crystalline PtW on an Al₂O₃ substrate, with 4.5 O/nm² at the interface / ML-r2SCAN meta-GGA (remark: a learned potential made the glass) / unrelaxed work of separation 2.2 J m-2
largely disordered Tl₃Ti on an Al₂O₃ substrate, with 4.5 O/nm² at the interface / ML-r2SCAN meta-GGA (remark: a learned potential made the glass) / unrelaxed work of separation 2.2 J m-2
crystalline Mn3YC4 on amorphous HfO2 / ML-r2SCAN meta-GGA (remark: a learned potential made the glass) / unrelaxed work of separation 2.5 J m-2
CaGa on a ZrO₂ substrate / ML-r2SCAN meta-GGA (remark: a learned potential made the glass) / unrelaxed work of separation 2.9 J m-2
crystalline Zr₃HfN₄ on a ZrO₂ substrate, with 2 O/nm² at the interface / ML-r2SCAN meta-GGA (remark: a learned potential made the glass) / unrelaxed work of separation 4.4 J m-2
largely disordered AgPt on a ZrO₂ substrate, with 7 O/nm² at the interface / ML-r2SCAN meta-GGA (remark: a learned potential made the glass) / unrelaxed work of separation 2.6 J m-2
crystalline ScN on a HfO₂ substrate, with 4.5 O/nm² at the interface / ML-r2SCAN meta-GGA (remark: a learned potential made the glass) / unrelaxed work of separation 4.4 J m-2
Ru₃Ca on a SiO₂ substrate / ML-r2SCAN meta-GGA (remark: a learned potential made the glass) / unrelaxed work of separation 1.8 J m-2
Pt₃Pb on a HfSiO₄ substrate / ML-r2SCAN meta-GGA (remark: a learned potential made the glass) / unrelaxed work of separation 0.4 J m-2
crystalline WVC₂ on an Al₂O₃ substrate / ML-r2SCAN meta-GGA (remark: a learned potential made the glass) / unrelaxed work of separation 0.9 J m-2
Lu₃Ba on an Al₂O₃ substrate, with 4.5 O/nm² at the interface / ML-r2SCAN meta-GGA (remark: a learned potential made the glass) / unrelaxed work of separation 3.1 J m-2
W₃Nb on a SiO₂ substrate / ML-r2SCAN meta-GGA (remark: a learned potential made the glass) / unrelaxed work of separation 2.1 J m-2
crystalline ReZr on a ZrO₂ substrate, with 4.5 O/nm² at the interface / ML-r2SCAN meta-GGA (remark: a learned potential made the glass) / unrelaxed work of separation 4.2 J m-2
P₃Ni on a HfO₂ substrate / ML-r2SCAN meta-GGA (remark: a learned potential made the glass) / unrelaxed work of separation 1.3 J m-2
crystalline Cr₃Hf on a HfO₂ substrate / ML-r2SCAN meta-GGA (remark: a learned potential made the glass) / unrelaxed work of separation 3.8 J m-2
crystalline Pb₃IrC₄ on a ZrO₂ substrate, with 4.5 O/nm² at the interface / ML-r2SCAN meta-GGA (remark: a learned potential made the glass) / unrelaxed work of separation 2.5 J m-2
crystalline Sr₃W on a HfO₂ substrate / ML-r2SCAN meta-GGA (remark: a learned potential made the glass) / unrelaxed work of separation 2.9 J m-2
Tc₃Ru on a HfO₂ substrate, with 7 O/nm² at the interface / ML-r2SCAN meta-GGA (remark: a learned potential made the glass) / unrelaxed work of separation 2.5 J m-2
largely disordered PtFe on a ZrO₂ substrate, with 7 O/nm² at the interface / ML-r2SCAN meta-GGA (remark: a learned potential made the glass) / unrelaxed work of separation 2.7 J m-2
crystalline InAl on a ZrO₂ substrate / ML-r2SCAN meta-GGA (remark: a learned potential made the glass) / unrelaxed work of separation 1.5 J m-2
MgMo on amorphous SiO2 / ML-r2SCAN meta-GGA (remark: a learned potential made the glass) / unrelaxed work of separation 1.3 J m-2
Sn3Zn on amorphous ZrO2 / ML-r2SCAN meta-GGA (remark: a learned potential made the glass) / unrelaxed work of separation 0.5 J m-2
crystalline AlMo on a SiO₂ substrate / ML-r2SCAN meta-GGA (remark: a learned potential made the glass) / unrelaxed work of separation 1.2 J m-2
Os₃Ir on a HfO₂ substrate / ML-r2SCAN meta-GGA (remark: a learned potential made the glass) / unrelaxed work of separation 2.2 J m-2